According to ML-r²SCAN+rVV10, monolayer WSe2 on AuAl2(111) has a rigid work of separation of 0.5 J m⁻².
At the ML-r²SCAN+rVV10 level, the Cr(100)/1L-WS2 junction shows a rigid work of separation of 2.3 J m⁻².
At the ML-r²SCAN+rVV10 level, the Ni(111)/1L-Sb2Te3 junction shows a rigid work of separation of 1.6 J m⁻².
At the ML-r²SCAN+rVV10 level, the CoSi2(110)/1L-PtTe2 junction shows a rigid work of separation of 1.2 J m⁻².
At the ML-r²SCAN+rVV10 level, the Ir(100)/1L-BiOI junction shows a rigid work of separation of 1.0 J m⁻².
At the ML-r²SCAN+rVV10 level, the 1T-TaS2/1L-α-In2Se3 (octahedral In down) junction shows a rigid work of separation of 0.3 J m⁻².
At the ML-r²SCAN+rVV10 level, the Sn(100)/1L-GaSe junction shows a rigid work of separation of 0.3 J m⁻².
At the ML-r²SCAN+rVV10 level, the RhTe2/1L-SnS junction shows a rigid work of separation of 0.4 J m⁻².
At the ML-r²SCAN+rVV10 level, monolayer MoSi2N4 on Tl(0001) shows a rigid work of separation of 0.3 J m⁻².
At the ML-r²SCAN+rVV10 level, the Ti(10-11)/1L-SnS junction shows a rigid work of separation of 4.9 J m⁻².
At the ML-r²SCAN+rVV10 level, the Ir(111)/1L-ZrS3 junction shows a rigid work of separation of 2.0 J m⁻².
At the ML-r²SCAN+rVV10 level, the Ir(110)/1L-InSe junction shows a rigid work of separation of 2.1 J m⁻².